Within an ML model of the study of adsorption in HSE06+D4 (starting from r2SCAN's structures), the (010) face of Ba2MgZrGa2 (C2/m) is found to have an E_ads of HCOO (HSE06+D4) of -3.57 eV.
Within an ML model of the study of adsorption in HSE06 (starting from r2SCAN's structures), the (001) face of Rh3SiZn4 (I4/mmm) is found to have a ΔE_ads(OH) at the HSE06 level of -0.46 eV.
The (0001) face of ordered ZrSn0.4Ge0.6 (R-3m) was studied in ML-RPBE, where its E_ads of CO (RPBE) equals -2.05 eV.
The (10-10) face of TiNiMg (P-62m) was studied in ML-RPBE, where its E_ads of CO (RPBE) equals -2.06 eV.